A fitted model's guesses for materials that may not exist (not calculations):

When Bi2SbMoI4O16 (P63/mmc) is calculated with ML-r2SCANh, the optical dielectric constant is 4.68.